Surrogate-model predictions

Task: estimate the estimated r²SCAN+rVV10 result for TaMoN(001) [P4/nmm]/LaCuO2(01-12) [R-3m] (remark: this method failed a lab check: work of separation).
Answer: work of separation 1.3 J m⁻²

Q: What does estimated r²SCAN+rVV10 give for Fe(100) [Im-3m]/LaMg3(110) [Fm-3m]?
A: The work of separation is 2.82 J m⁻².

Q: What does estimated r²SCAN+rVV10 give for AuSn(10-11) [P6_3/mmc]/Cr(100) [Im-3m]?
A: The work of separation is 2.71 J m⁻².

Task: estimate the estimated r²SCAN+rVV10 result for P4/mbm V3B2(110) on F-43m InP(110) (remark: this method failed a lab check: work of separation).
Answer: work of separation 3.2 J m⁻²

Q: What does estimated r²SCAN+rVV10 give for Bi2Ir2O7(111) [Fd-3m]/TiTc(111) [Pm-3m]?
A: The work of separation is 3.98 J m⁻².

Q: What does estimated r²SCAN+rVV10 give for Pt3Si(110) [C2/m]/Mg(0001) [P6_3/mmc]?
A: The work of separation is 3.27 J m⁻².

Task: estimate the estimated r²SCAN+rVV10 result for Bi4Se3(0001) [R-3m]/Sr(0001) [P6_3/mmc].
Answer: work of separation 1.95 J m⁻²

Q: What does estimated r²SCAN+rVV10 give for V3Sb(110) [Pm-3n]/KI(110) [Fm-3m] (remark: this method failed a lab check: work of separation)?
A: The work of separation is 0.89 J m⁻².

Q: What does estimated r²SCAN+rVV10 give for HfC(100) [Fm-3m]/MgCN2(01-12) [R-3m] (remark: this method failed a lab check: work of separation)?
A: The work of separation is 1.21 J m⁻².

Task: estimate the estimated r²SCAN+rVV10 result for Cu2CdSiS4(010) [Pmn2_1]/Ca4P2O(110) [I4/mmm].
Answer: work of separation 0.57 J m⁻²

Q: What does estimated r²SCAN+rVV10 give for Cmce P(010) on F-43m BeTe(110)?
A: The work of separation is 0.22 J m⁻².

Q: What does estimated r²SCAN+rVV10 give for Pt3Ge(112) [I4/mcm]/Pd2B(101) [Pnnm]?
A: The work of separation is 3.11 J m⁻².

Q: What does estimated r²SCAN+rVV10 give for TiGe2(010) [Fddd]/TaB2(10-11) [P6/mmm]?
A: The work of separation is 2.26 J m⁻².

Task: estimate the estimated r²SCAN+rVV10 result for CsPbBr3(100) [Pm-3m]/LaYO3(100) [Pnma].
Answer: work of separation 0.93 J m⁻²

Task: estimate the estimated r²SCAN+rVV10 result for MgB2(0001) [P6/mmm]/YbIn(110) [Pm-3m].
Answer: work of separation 3.48 J m⁻²

Task: estimate the estimated r²SCAN+rVV10 result for MoN(11-20) [P6_3mc]/PtF4(100) [Fdd2] (remark: this method failed a lab check: work of separation).
Answer: work of separation 3.67 J m⁻²

Q: What does estimated r²SCAN+rVV10 give for NdPt2(110) [Fd-3m]/SrNb2O6(010) [P2_1/c] (remark: this method failed a lab check: work of separation)?
A: The work of separation is 1.6 J m⁻².

Task: estimate the estimated r²SCAN+rVV10 result for Pd(111) on top of MgF2(100) (remark: this method failed a lab check: a work of adhesion's change between two substrates).
Answer: work of separation 0.48 J m⁻²

Task: estimate the estimated r²SCAN+rVV10 result for Pm-3m TmAu(100) on I-4 ZnGa2S4(100) (remark: this method failed a lab check: work of separation).
Answer: work of separation 2.09 J m⁻²

Q: What does estimated r²SCAN+rVV10 give for Y2C(10-14) [R-3m]/Ni2Ge(100) [Pnma]?
A: The work of separation is 3.13 J m⁻².

Task: estimate the estimated r²SCAN+rVV10 result for InS(100) [Pnnm]/CaSnO3(001) [Pnma].
Answer: work of separation 0.71 J m⁻²

Q: What does estimated r²SCAN+rVV10 give for Si(111) [Fd-3m]/Tb2O2Te(101) [I4/mmm]?
A: The work of separation is 1.48 J m⁻².

Q: What does estimated r²SCAN+rVV10 give for SrF2(110) [Fm-3m]/BiInO3(010) [Pna2_1]?
A: The work of separation is 0.85 J m⁻².

Q: What does estimated r²SCAN+rVV10 give for Fe(100) [Im-3m]/Ta(100) [Im-3m]?
A: The work of separation is 4.3 J m⁻².